Output of a DFT surrogate for materials that may not exist (not first-principles results)

Sr3Ti11Ga3O25 (space group I4_122), V_O^0, under oxygen-rich conditions by ML-r2SCAN -> formation energy before relaxation 5.7 eV
Sr3Pd2O5 (space group Immm), V_Pd^0, under palladium-rich conditions by ML-r2SCAN -> formation energy before relaxation 3.13 eV
LaAl7N8 (space group Cm), V_Al^0, under aluminum-rich conditions by ML-r2SCAN -> formation energy before relaxation 9.9 eV
In4Ge2TeSe (space group Fmm2), V_In^0, under indium-rich conditions by ML-r2SCAN+rVV10 -> formation energy before relaxation 2.79 eV
WFe12 (space group Im-3), V_Fe^0, under iron-rich conditions by ML-r2SCAN -> formation energy before relaxation 2.18 eV
La3TaAlRu3C4 (space group P4/mmm), neutral C vacancy, C-rich by ML-r2SCAN -> formation energy before relaxation 1.48 eV
Al2CuB8O16 (space group P2_1/c), V_O^0, under oxygen-rich conditions by ML-r2SCAN -> formation energy before relaxation 6.6 eV
YGaSb (space group F-43m), V_Y^0, under yttrium-rich conditions by ML-r2SCAN -> formation energy before relaxation 2.60 eV
CdAg2Ge3Se3S5 (space group P-1), neutral Ge vacancy, Ge-rich by ML-r2SCAN -> formation energy before relaxation 4.42 eV
AgGaCr4S8 (space group F-43m), V_Cr^0, under chromium-rich conditions by ML-r2SCAN -> formation energy before relaxation 5.4 eV
Mg2SbN3 (space group Cmc2_1), V_N^0, under nitrogen-rich conditions by ML-r2SCAN -> formation energy before relaxation 2.04 eV
MnCoBi (space group Pnma), V_Bi^0, under bismuth-rich conditions by ML-r2SCAN -> formation energy before relaxation 2.05 eV
Zr4Fe4Si7 (space group I4/mmm), V_Zr^0, under zirconium-rich conditions by ML-r2SCAN -> formation energy before relaxation 4.13 eV
ScAl4Cu4Ni7 (space group Pmma), V_Sc^0, under scandium-rich conditions by ML-r2SCAN -> formation energy before relaxation 3.36 eV
Ti4CN3 (space group P2/c), V_Ti^0, under titanium-rich conditions by ML-r2SCAN -> formation energy before relaxation 4.89 eV
Zr2MnV (space group P4/mmm), v_V^0, under vanadium-rich conditions by ML-r2SCAN -> formation energy before relaxation 1.81 eV
Y10IrCu3 (space group P6_3/mmc), V_Ir^0, under iridium-rich conditions by ML-r2SCAN -> formation energy before relaxation 3.27 eV
YScAgAl (space group F-43m), V_Ag^0, under silver-rich conditions by ML-r2SCAN -> formation energy before relaxation 1.15 eV
Mo7Ni (space group Im-3m), neutral Ni vacancy, Ni-rich by ML-r2SCAN -> formation energy before relaxation 2.58 eV
DyV2S4 (space group C2/m), neutral S vacancy, S-rich by ML-r2SCAN -> formation energy before relaxation 4.07 eV
LiKS (space group Pnma), V_Li^0, under lithium-rich conditions by ML-r2SCAN+rVV10 -> formation energy before relaxation 3.73 eV
Sr11Zn13Ga2Ir4 (space group C2/m), V_Sr^0, under strontium-rich conditions by ML-r2SCAN -> formation energy before relaxation 2.14 eV
CaLa2Sb2 (space group P4/mbm), V_La^0, under lanthanum-rich conditions by ML-r2SCAN -> formation energy before relaxation 2.85 eV
LaIn2Ge2 (space group P-3m1), V_In^0, under indium-rich conditions by ML-r2SCAN -> formation energy before relaxation 0.66 eV